Properties predicted by machine learning for materials that may not exist.

Q: What does ML-r2SCAN meta-GGA give for amorphous Sn65Sb25Al10 oxide (remark: a learned potential made the glass)?
A: The zero-frequency dielectric constant is 14.0.

Q: What does ML-r2SCAN meta-GGA give for 80.2ZnO-13.2Ga2O3-6.6In2O3 glass (mol%) (remark: a learned potential made the glass)?
A: The zero-frequency dielectric constant is 12.7.

Task: estimate the ML-r2SCAN meta-GGA result for Si0.36Al0.33La0.25Hf0.06O0.751N0.64 glass (remark: a learned potential made the glass).
Answer: zero-frequency dielectric constant 14.1

Q: What does ML-r2SCAN meta-GGA give for Si0.88Y0.07Zr0.05O1.454N0.341 glass (remark: a learned potential made the glass)?
A: The zero-frequency dielectric constant is 5.94.

Q: What does ML-r2SCAN meta-GGA give for Si0.65Hf0.18Y0.14B0.03O0.766N0.766 glass (remark: a learned potential made the glass)?
A: The zero-frequency dielectric constant is 10.9.

Q: What does ML-r2SCAN meta-GGA give for Ge22Te48S30 glass (remark: a learned potential made the glass)?
A: The zero-frequency dielectric constant is 16.0.

Task: estimate the ML-r2SCAN meta-GGA result for amorphous Zr47Hf32Ga21 oxide (remark: a learned potential made the glass).
Answer: zero-frequency dielectric constant 19.7

Q: What does ML-r2SCAN meta-GGA give for 57.5Al2O3-33.1SnO2-9.4HfO2 glass (mol%) (remark: a learned potential made the glass)?
A: The zero-frequency dielectric constant is 10.8.